Surrogate-model predictions

We ran ML-estimated r2SCAN+rVV10 on Im-3m V(100) on P-62m SrAs(10-10) (remark: this method failed a lab check: work of separation) and found that its W$_{sep}$ is 2 J/m^2.
When cubic Mo (110) with an orthorhombic FeAl$_{3}$Si$_{2}$ (110) overlayer is calculated with ML-estimated r2SCAN+rVV10, the W$_{sep}$ is 4.2 J/m^2.
We ran ML-estimated r2SCAN+rVV10 on orthorhombic Bi$_{2}$SiO$_{5}$ (100) with a hexagonal Zr (0001) overlayer (remark: this method failed a lab check: work of separation) and found that its W$_{sep}$ is 4.6 J/m^2.
When tetragonal Ba$_{2}$ZrO$_{4}$ (001) with a SiO$_{2}$ (101) (P4$_{1}$2$_{1}$2) overlayer is calculated with ML-estimated r2SCAN+rVV10, the W$_{sep}$ is 2.5 J/m^2.
When R-3m Sb2Te2Se(0001) on R-3c GaBO3(10-14) is calculated with ML-estimated r2SCAN+rVV10, the W$_{sep}$ is 0.3 J/m^2.
When cubic ScPdSb (100) with a tetragonal Ti$_{4}$O$_{5}$ (100) overlayer is calculated with ML-estimated r2SCAN+rVV10 (remark: this method failed a lab check: work of separation), the W$_{sep}$ is 1.8 J/m^2.
When orthorhombic AlInN$_{2}$ (110) [wurtzite (10-10)] with a cubic RbF (100) overlayer is calculated with ML-estimated r2SCAN+rVV10, the W$_{sep}$ is 0.8 J/m^2.
We ran ML-estimated r2SCAN+rVV10 on P63/mmc Ru(0001) on F-43m GaAs(100) (remark: this method failed a lab check: work of separation) and found that its W$_{sep}$ is 3.2 J/m^2.
We ran ML-estimated r2SCAN+rVV10 on rhombohedral RbErO$_{2}$ (0001) with a cubic Cu (110) overlayer (remark: this method failed a lab check: work of separation) and found that its W$_{sep}$ is 0.4 J/m^2.
We ran ML-estimated r2SCAN+rVV10 on trigonal PtSe$_{2}$ (0001) with a tetragonal FeNi (100) overlayer and found that its W$_{sep}$ is 1.7 J/m^2.
We ran ML-estimated r2SCAN+rVV10 on orthorhombic ZnCl$_{2}$ (010) with a tetragonal BaHCl (001) overlayer and found that its W$_{sep}$ is 0.6 J/m^2.
We ran ML-estimated r2SCAN+rVV10 on tetragonal Ba$_{3}$In$_{2}$O$_{6}$ (001) with a tetragonal Mo$_{5}$Si$_{3}$ (100) overlayer (remark: this method failed a lab check: work of separation) and found that its W$_{sep}$ is 2.4 J/m^2.